Rough figures, taken from calculations and perturbed at random.

The metastable transition level above valence band (-2/-3) obtained with approximate r2SCAN meta-GGA for V_Hf in polar orthorhombic HfO₂ (Pca2₁) (remark: v_Hf can rearrange into a lower defect) is 1.22 eV.
Density functional theory with approximate r2SCAN+rVV10 with HSE06 band edges puts the electron barrier for hexagonal ThNi₂(0001) on top of monoclinic ScTaO₄(010) (remark: this method failed a lab check: a barrier's change between two metals on one substrate) at about 1.3 eV.
At the approximate r2SCAN meta-GGA level, the upper bound on the migration barrier (in all three dimensions) for diffusion of O-site N via O vacancies in wurtzite ZnO (+1 charge state) is about 1.85 eV.
The transition level above valence band (0/-1) obtained with approximate r2SCAN meta-GGA for the (Pt_Si + Sb_Si) complex in diamond cubic Si (Fd-3m) is about 0.73 eV.
The value we adopt for the approximate HSE06 hybrid DFT metastable transition level below conduction band (+1/0) of the (F_O + Y_Al) complex in alpha-Al₂O₃ (R-3c) is about 0.7 eV.
Approximate r2SCAN meta-GGA puts the upper bound on the migration barrier (in all three dimensions) for P migration by the interstitial mechanism in HfO2 (P21/c, monoclinic, charge +5) at about 3.08 eV.
With approximate r2SCAN+rVV10 with HSE06 band edges, the hole barrier from the lower sheet into the upper for 1L-MoSTe/1L-GaSe (remark: this method failed a lab check: barrier for holes) is about -1.41 eV.
For a system consisting of Ta₂Si on Si(001), with segregated Pt (remark: this method failed its lab check), the approximate r2SCAN with HSE06 band edges hole barrier is about 0.4 eV.
In this work, the valence offset (film less substrate) for the trigonal ZrS₂(0001)/monoclinic Ag₂SiS₃(10-1) heterointerface at the approximate r2SCAN+rVV10 with HSE06 band edges level is -0.22 eV.
Property: transition level above valence band (0/-2); system: Si vacancy in Si2N2O (Cmc21) (remark: the host may rearrange around v_Si(-2); v_Si can rearrange into a lower defect); approximate PBE0 value: about 3.4 eV.
The approximate HSE06 hybrid DFT number for the segregation energy (from the interior of In0.5Al0.5P) of Mg in place of Al, Ga or In at the interface of In0.5Al0.5P on In0.5Ga0.5P(001) (1.55×10¹⁴ per cm²) is -0.06 eV.
For a system consisting of 1L-MoSe₂ contacted by Ru(10-10) (remark: this method failed a lab check: a barrier's change between two contacts, against spectra), the approximate r2SCAN+rVV10 with HSE06 band edges hole barrier is about 1.46 eV.
